| compound | space group | case | functional | remark | valence band maximum below the vacuum level [eV] |
|---|---|---|---|---|---|
| cubic double perovskite Sr2ZnMoO6 | - | (110) surface plane | ML-r2SCAN+rVV10 | - | 6.0 |
| zinc-blende mercury(II) telluride | - | (110) surface plane | ML-r2SCAN | - | 5.1 |
| Rb4ZnSeS2 | P-1, triclinic | (100) surface plane | ML-r2SCAN | - | 3.0 |
| AuAlSe2 | Ibam, orthorhombic | (211) surface plane | ML-r2SCAN+rVV10 | - | 5.9 |
| ScSb3O6 | P21, monoclinic | (001) surface plane | ML-r2SCAN+rVV10 | - | 5.6 |
| Cd5TeS4 | R3m | (11-20) surface | ML-r2SCAN+rVV10 | - | 5.6 |
| TiGdO4 | Pbca | (100) surface | ML-r2SCAN | - | 6.4 |
| Gd6Al2SiS14 | P3, trigonal | (10-10) surface plane | ML-r2SCAN | - | 5.8 |
| MgFe2F8 | Cmmm | (100) surface | ML-r2SCAN+U | - | 9.5 |
| Rb2NdF5 | Pnma, orthorhombic | (100) surface plane | ML-r2SCAN+rVV10 | 4f levels left out | 6.9 |
| BaCd(O2)2 | P6322, hexagonal | (0001) surface plane | ML-r2SCAN | - | 3.9 |
| Hg2Nb2O7 | Fd-3m, cubic | (110) surface plane | ML-r2SCAN+rVV10 | - | 6.2 |
| bismuth(III) oxybromide | P4/ncc, tetragonal | (321) surface plane | ML-r2SCAN+rVV10 | - | 6.8 |
| Sn3RuS4 | Pmn21, orthorhombic | (120) surface plane | ML-r2SCAN | - | 4.8 |
| Y2AlN3 | Imm2, orthorhombic | (010) surface plane | ML-r2SCAN | - | 3.4 |
| CoBeO2 | I-42d, tetragonal | (102) surface plane | ML-r2SCAN | - | 4.7 |